{"compound": "W6PoSe6S5", "space_group": "P31m", "system": "interstitial Po", "method": "ML-r²SCAN with HSE06 band edges", "remark": "further charges may be stable", "transition level ε(+/0) measured from the VBM [eV]": 0.55}
{"compound": "HfNi2Si2 on ZnTe(001)", "method": "ML-r²SCAN with HSE06 band edges", "remark": "this method failed a lab check", "electron Schottky barrier [eV]": 1.40}
{"compound": "Ca2In3Si2(001) slab", "space_group": "C2/m, monoclinic", "method": "ML-RPBE", "energy of adsorption of OH (GGA-RPBE) [eV]": -0.93}
{"compound": "a-Lu31La17Sb52", "method": "ML-r²SCAN+rVV10", "remark": "a learned potential made the glass", "gravimetric density [g cm⁻³]": 7.73}
{"compound": "NbGaPtWO7", "space_group": "Pmm2", "system": "(001) surface", "method": "ML-r²SCAN", "surface energy [J/m²]": 0.88}
{"compound": "CuBSe2 (101) [I-42d] deposited on BaO (100) [Fm-3m]", "method": "ML-r²SCAN+rVV10 with HSE06 band edges", "valence band offset (CuBSe2 relative to BaO) [eV]": 0.61}
{"compound": "Na6O16SeSi3Zn4", "space_group": "Cc, monoclinic", "method": "ML-r²SCAN", "optical permittivity ε_opt": 2.72}
{"compound": "Cd (10-10) [P6_3/mmc]/Be2C (111) [Fm-3m], fit 2", "method": "ML-r²SCAN+rVV10 with HSE06 band edges", "remark": "this method failed a lab check", "electron Schottky barrier [eV]": 1.24}